Neural-network predictions for real and hypothetical materials (not first-principles results):

When a (2 1 0) slab of Zn2Be2Se3S (space group Pmn21) (from the bulk band edges) is calculated with ML-r²SCAN+rVV10, the ionization potential is 6.11 eV.

When melt-quenched amorphous Al15.9Si15.9La9O39N20.1 is calculated with ML-DFT-r2SCAN (remark: a learned potential made the glass), the energy of formation per atom is -2.52 eV atom⁻¹.

We ran ML-DFT-PBEsol on AcW (space group Pm-3m) and found that its ρ(300 K) is 45.4 μΩ·cm.

When Bi12HfO20 (space group I23) is calculated with ML-DFT-r2SCAN, the low-frequency dielectric constant is 48.9.

When Li2SrHfF8 (space group I-4) is calculated with ML-DFT-r2SCAN, the valence-band hole effective mass is 17.6 m₀.

When a dilute Si dopant in bcc wolfram is calculated with ML-DFT-r2SCAN, the heat of solution ΔH_sol from the pure element is 0.53 eV.

When KLiBaF4 (space group Cmcm) is calculated with ML-HSE06 with spin-orbit coupling where it matters, the average electron effective mass is 0.61 m₀.

We ran ML-r²SCAN+rVV10 on ZrBr2Cl2 (space group P2/c) and found that its bulk elastic modulus is 13.0 GPa.

When a (0 1 0) slab of Ba3Cu3Cd2 (space group Cmcm) is calculated with ML-DFT-r2SCAN, the work function Φ is 2.21 eV.

When the CuAl2-structured W2B(101)/Ta(110) interface is calculated with ML-r²SCAN+rVV10 (remark: this method failed a lab check), the interface separation energy is 5.46 J/m².

When neutral V_Be in ZnBe7O8 (space group C2) (under beryllium-rich conditions) is calculated with ML-DFT-r2SCAN, the E_form is 8.57 eV.

When TmCrO4 (space group P-3m1) is calculated with ML-DFT-r2SCAN, the shear modulus μ is 43.3 GPa.

We ran an ML model of the study of adsorption in HSE06+D4 (starting from r²SCAN's structures) on a (1 0 1) slab of Pr2C2Te (space group C2/c) and found that its adsorption energy of hydrogen from HSE06 with the D4 dispersion correction is -0.14 eV.

When Cs5AgNi2Al2O10 (space group Fmm2) is calculated with ML-r²SCAN+U, the E_f is -1.75 eV atom⁻¹.

We ran ML-DFT-r2SCAN on a (1 1 0) slab of TlHg5Cl11 (space group P2/m) and found that its surface energy γ is 0.10 J/m².

We ran ML-DFT-HSE06 on LiAl7FeSiP5O27 (space group C2221) and found that its ion-clamped dielectric constant is 2.51.